Neural-network predictions for known or invented materials.

The point defect F$_{O}$ in rhombohedral YV(BO$_{3}$)$_{2}$ [R-3] was studied in ML-r²SCAN with HSE06 band edges (remark: further charges may be stable), where its (0/-) thermodynamic transition level above the valence band edge equals 3.6 eV.

the junction between β-Al$_{1.5}$In$_{0.25}$Ga$_{0.25}$O$_{3}$ and β-(Al$_{0.375}$Ga$_{0.625}$)$_{2}$O$_{3}$, strained to β-Al$_{0.25}$Ga$_{1.75}$O$_{3}$ (010) was studied in an ML model of a dielectric-dependent hybrid + spin-orbit coupling (remark: this method failed a lab check), where its CBM of β-Al$_{0.75}$Ga$_{1.25}$O$_{3}$ relative to β-Al$_{1.5}$In$_{0.25}$Ga$_{0.25}$O$_{3}$ equals -0.2 eV.

Within ML-r²SCAN, the neutral point defect V$_{O}$ in monoclinic Sn$_{2}$SiO$_{6}$ [C2/c] (O-rich) is found to have an energy of formation of 3.0 eV.

monolayer WSSe (S side down) on RuAl(110) was studied in ML-r²SCAN+rVV10, where its work of separation without relaxation equals 1.4 J m-2.

Be4MgZnP4 [P-4m2] was studied in ML-HSE, where its estimated VBM–CBM gap equals 1.3 eV.

Within ML-r²SCAN, cubic RhSbSe [P2$_{1}$3] is found to have a high-frequency relative permittivity of 20.

Within ML-r²SCAN, tetragonal AgCu$_{2}$GeSe$_{4}$ [I-42m] is found to have an intraband plasma frequency of 2.6 eV.

the junction between β-Al$_{0.25}$In$_{0.25}$Ga$_{1.5}$O$_{3}$ and β-(Al$_{0.75}$Ga$_{0.25}$)$_{2}$O$_{3}$, strained to β-Al$_{0.75}$In$_{0.25}$GaO$_{3}$ (010) was studied in an ML model of a dielectric-dependent hybrid + spin-orbit coupling (remark: this method failed a lab check), where its CBM of β-Al$_{1.5}$Ga$_{0.5}$O$_{3}$ relative to β-Al$_{0.25}$In$_{0.25}$Ga$_{1.5}$O$_{3}$ equals 1.5 eV.